Zr (P63/mmc), dilute Ru solute by ML-r²SCAN -> heat of solution with respect to the pure elemental solute 0.43 eV
a-Ti0.7Hf0.3O2/1L WS2 interface by ML-r2SCAN with hybrid band edges (remark: a learned potential made the glass; this method failed a lab check) -> conduction band offset (barrier for electrons) 0.35 eV